The (310) facet of Sr3IrGe3 (space group Cmcm) was studied in ML-r2SCAN, where its surface energy γ equals 0.72 J/m2. MgSiAs2 (space group P21) was studied in ML-r2SCAN, where its r2SCAN-BTE orientationally averaged lattice thermal conductivity at room temperature in the isotopically pure limit equals 11.4 W/mK. monolayer PbI2 contacted by Td-WTe2 was studied in ML-r2SCAN+rVV10, where its work per unit area to rigidly separate the interface equals 0.19 J/m2. Cmce LaOS(201) on P63/mmc V2AlC(0001), lattice match 2 was studied in ML-r2SCAN+rVV10 (remark: this method failed a lab check), where its interfacial work of separation equals 3.05 J/m2.